Estimates for ideal, clean interfaces

At the ML-predicted r2SCAN+rVV10 level, cubic hafnium carbide (100) with a tetragonal tetrapalladium sulfide (001) overlayer shows a work of separation of 3.1 J/m².
At the ML-predicted r2SCAN+rVV10 level, rhombohedral antimony(01-15) with a fcc nickel(111) overlayer shows a work of separation of 2.1 J/m².
According to ML-predicted r2SCAN+rVV10, P63mc BeO(11-20) on Pbcn AlTaO4(001) has a work of separation of 0.3 J/m².
At the ML-predicted r2SCAN+rVV10 level, tetragonal dysprosium oxytelluride (101) with a rutile ruthenium dioxide (110) overlayer (remark: this method failed a lab check: work of separation) shows a work of separation of 1.8 J/m².
At the ML-predicted r2SCAN+rVV10 level, hexagonal tantalum diboride (10-11) with a tetragonal TiAlN2(110) [rock salt (100)] overlayer shows a work of separation of 1.6 J/m².
According to ML-predicted r2SCAN+rVV10, fcc copper(110) with a cubic yttrium hexaboride (110) overlayer has a work of separation of 2.7 J/m².
According to ML-predicted r2SCAN+rVV10, tetragonal magnesium silicon arsenide (110) with an orthorhombic Ti3B4(001) overlayer (remark: this method failed a lab check: work of separation) has a work of separation of 2.2 J/m².
According to ML-predicted r2SCAN+rVV10, fcc copper(111) with an orthorhombic molybdenum diphosphide (111) overlayer has a work of separation of 2.7 J/m².